ML-DFT-r2SCAN predicts that intermetallic NbZn in P213 has a R at λ = 650 nm of 56 %. ML-DFT-r2SCAN predicts that Hf6CN2S2 in Immm has an ε2^inter(3 eV) of 10. ML-r²SCAN+U gives Mn2ThZrO6 (manganese thorium zirconium oxide) in P2/m an energy difference from the first conduction band to the next with the same spin of 0.4 eV. ML-DFT-r2SCAN predicts that InCrS3 (indium chromium sulfide) in P21/m has a polaron-renormalized hole effective mass of 1.3 m0.